- Na2BaVSe4 in I-42m, no. 121: ML-r2SCAN+rVV10 elastic constant (C11) 52 GPa
- SrUO4 (strontium uranate) in Cmmm, no. 65: ML-r2SCAN meta-GGA elastic constant (C11) 224 GPa
- AgMgSb in Aem2: ML-r2SCAN meta-GGA elastic constant (C11) 93 GPa
- Hf2Pa3Ti2Ge2Sb6 in Pmm2: ML-r2SCAN meta-GGA elastic constant (C11) 179 GPa